Surrogate-model predictions

We ran ML-DFT-r2SCAN on Cd migration by the vacancy mechanism in HfO2 (Pca21) (polar orthorhombic, on Hf's site, paired with a vacancy of Hf, charge -6) and found that its migration barrier is 2.36 eV.
We ran ML-predicted DFT-r2SCAN on N migration by the interstitial mechanism in Co (P63/mmc) (hcp) and found that its migration barrier is 1.17 eV.